crystal, symmetry, theory, ρ(300 K) [μΩ·cm]
Mg2V7Mo2C4, P-3m1, ML-DFT-PBEsol, 33.8
Cs3Ni7P4, C2/m, ML-DFT (r2SCAN), 63
Te5SiZr2, I4/mcm, ML-DFT-PBEsol, 101
La7YbIn4Ge4, I4mm, ML-PBEsol with spin–orbit coupling, 161